# Neural-network predictions

Compound  Space group  Method  Static εr
monoclinic ZnFeGe2S6  #15  ML-r2SCAN+U and HSE06  10